Surrogate-model predictions for real and hypothetical materials.

When the Ir5Co(110) surface [C2/m, No. 12] is calculated with ML-DFT-r2SCAN, the DFT-r2SCAN adsorption energy of atomic chlorine is -1.34 eV.
We ran ML-DFT-HSE06 on amorphous Mg55Al28Ta17 oxide (remark: a learned potential made the glass) and found that its estimated band gap including tail states is 5.01 eV.
We ran ML-r2SCAN+rVV10 on the Rh(111)/FeB-structured HfSi(210) interface (remark: this method failed a lab check) and found that its ideal work of separation is 4.75 J/m^2.
We ran ML-DFT-r2SCAN on Sc3Mg2Y16Si2Se2S22 [P2/m, No. 10] and found that its estimated electronic band gap is 0.00 eV.
We ran ML-r2SCAN+rVV10 with HSE06 band edges on ZnCN2(110) on top of Zn2SnO4(001) [spinel (100)] and found that its VBO (ZnCN2 relative to Zn2SnO4) is 0.26 eV.
When Sr3MgTe4 [R-3m, No. 166] is calculated with ML-r2SCAN+rVV10, the bulk modulus B is 38.7 GPa.
We ran ML-r2SCAN+D3 on a-As-Ge-Se-Te (30 at.% Ge, 23 at.% Se and 16 at.% Te, balance As) (remark: a learned potential made the glass) and found that its formation energy per atom is 0.02 eV atom⁻¹.
We ran ML-DFT-r2SCAN on TaAl14Co42Sb3 [P-1] and found that its E_form is -0.17 eV atom⁻¹.
We ran ML-DFT-r2SCAN on AgZn2 [C2/m] and found that its ħω_p is 8.60 eV.
We ran ML-DFT-r2SCAN on BaCr on top of amorphous ZrO2, with 4.5 interfacial O atoms per nm² (remark: a learned potential made the glass; this method failed a lab check) and found that its Φ_m,eff is 3.48 eV.
When the (310) surface of Na2U2O7 [P4/mbm] (from the bulk band edges) is calculated with ML-DFT-HSE06, the E_vac − E_VBM is 6.70 eV.
We ran ML-DFT-HSE06 on Mg incorporated on the In sublattice (Mg_In) in strontium indium sulfide [Fddd, No. 70] (remark: further charges may be stable) and found that its (0/-) defect level above the top of the valence band is 0.53 eV.